formula, space group, method, absorptive part of the interband relative permittivity at 1.25 eV
Pr4Fe10Sn21, C2/m, ML-DFT (r2SCAN), 34.8